Learned estimates of DFT results (not first-principles results).

| Formula | Method | Result |
|---|---|---|
| SrF2(111) (Fm-3m)/Zn3P2(001) (P42/nmc) heterojunction | ML-r2SCAN+rVV10 with HSE06 band edges | valence band lineup (SrF2 measured from Zn3P2) -6.41 eV |
| Si3N4(10-10) (P63/m)/GaP(111)B (F-43m) heterojunction | ML-r2SCAN+rVV10 with HSE06 band edges | valence band lineup (Si3N4 measured from GaP) -1.21 eV |
| CaBr2(010) (Pnnm)/ZrO2(100) (P42/nmc) heterojunction | ML-r2SCAN+rVV10 with HSE06 band edges | valence band lineup (CaBr2 measured from ZrO2) 1.10 eV |
| AgAlO2(11-20) (P63/mmc)/Bi2O2Se(103) (I4/mmm) heterojunction | ML-r2SCAN+rVV10 with HSE06 band edges | valence band lineup (AgAlO2 measured from Bi2O2Se) -0.64 eV |
| CeO2(110) (Fm-3m)/CuInS2(110) (I-42d) heterojunction, coincidence cell 2 | ML-r2SCAN+rVV10 with HSE06 band edges | valence band lineup (CeO2 measured from CuInS2) -2.14 eV |
| MgGeN2(010) (Pna21)/MgB4(001) (Pnma) heterojunction | ML-r2SCAN+rVV10 with HSE06 band edges | valence band lineup (MgGeN2 measured from MgB4) -2.81 eV |
| LaN(100) (Fm-3m)/K3AuO(110) (Pm-3m) heterojunction | ML-r2SCAN+rVV10 with HSE06 band edges | valence band lineup (LaN measured from K3AuO) 0.82 eV |
| SrCO3(101) (Pnma)/Rb2Te(110) (Fm-3m) heterojunction | ML-r2SCAN+rVV10 with HSE06 band edges | valence band lineup (SrCO3 measured from Rb2Te) -2.64 eV |
| I4/mmm BaO2(001) on P-3m1 Rb2PtC2(10-10) | ML-r2SCAN+rVV10 with HSE06 band edges | valence band lineup (BaO2 measured from Rb2PtC2) -2.89 eV |
| BiInO3(110) (Pna21)/MoSe2(0001) (P63/mmc) heterojunction | ML-r2SCAN+rVV10 with HSE06 band edges | valence band lineup (BiInO3 measured from MoSe2) -0.93 eV |
| Ba4Sb2O(001) (I4/mmm)/TiO2(100) (P42/mnm) heterojunction | ML-r2SCAN+rVV10 with HSE06 band edges | valence band lineup (Ba4Sb2O measured from TiO2) 3.15 eV |
| I4/mmm CaO2(001) on I-42d CdSnP2(100) | ML-r2SCAN+rVV10 with HSE06 band edges | valence band lineup (CaO2 measured from CdSnP2) -1.14 eV |
| F-43m BP(111)B on R-3 Ba2BiSbO6(0001) | ML-r2SCAN+rVV10 with HSE06 band edges | valence band lineup (BP measured from Ba2BiSbO6) 1.20 eV |
| Ba3Nb2O8(0001) (R-3m)/Te2O5(10-1) (P21) heterojunction, coincidence cell 4 | ML-r2SCAN+rVV10 with HSE06 band edges | valence band lineup (Ba3Nb2O8 measured from Te2O5) 1.12 eV |
| F-43m GaSb(110) on P42/mnm MnO2(100) | ML-r2SCAN+rVV10 with HSE06 band edges | valence band lineup (GaSb measured from MnO2) 1.49 eV |
| InGaO3(11-20) (P63/mmc)/GaN(110) (F-43m) heterojunction | ML-r2SCAN+rVV10 with HSE06 band edges | valence band lineup (InGaO3 measured from GaN) -1.32 eV |